Approximate values from a learned model for real and hypothetical materials (not calculations):

[ML-r²SCAN+rVV10 with HSE06 band edges] Sb(0001) on Zr-ended CaZrO3(010) (orthorhombic perovskite structure): electron injection barrier = 3.02 eV